{"compound": "Rb2MgSnSe4(110) surface", "space_group": "I-42m, No. 121", "system": "from the bulk band edges", "method": "ML-HSE", "ionisation energy [eV]": 4.0}
{"compound": "MgNb gate on amorphous HfO2", "method": "ML-r²SCAN", "remark": "a learned potential made the glass", "work of separation with slabs frozen at the interface geometry [J/m²]": 1.9}
{"compound": "V(SO4)F", "space_group": "P-1, No. 2", "method": "ML-r²SCAN+U and HSE06", "ion-clamped dielectric constant": 3.0}
{"compound": "Sc3BiSb2", "space_group": "I4132, No. 214", "method": "ML-r²SCAN+rVV10", "enthalpy of formation [eV/atom]": -1.0}
{"compound": "SrCuScS3", "space_group": "C2/m", "method": "ML-r²SCAN", "hole effective mass [m₀]": 0.8}
{"compound": "crystalline PbV gate on amorphous HfSiO4", "method": "ML-r²SCAN", "remark": "a learned potential made the glass; this method failed a lab check", "WF_eff [eV]": 4.3}
{"compound": "ZrTi3Al3InN2", "space_group": "P-1, No. 2", "method": "ML-r²SCAN", "r2SCAN plasma frequency [eV]": 2.9}
{"compound": "InAg9S2", "space_group": "I41/amd", "system": "(411) surface", "method": "ML-r²SCAN", "surface energy [J/m²]": 0.7}